# Approximate values from a learned model for materials that may not exist

ML-r2SCAN meta-GGA gives Re2PtMg (space group P4/mmm) a maximum spin moment within an atomic sphere of 0.5 Bohr magnetons.
ML-r2SCAN+rVV10 gives N (space group P63/mmc, No. 194) a Debye temperature from the mean phonon frequency of 798 K.